Surrogate-model predictions

formula & space group & case & method & result \\
\hline
tetragonal ZrO2 & - & Al_Zr + V_Zr complex [-5] & estimated r2SCAN & hopping barrier for long-range diffusion 2.63 eV \\
Al2O3 & R-3c & Br in interstitial configuration [+3], corundum & ML-estimated HSE06 & diffusion barrier 2.68 eV \\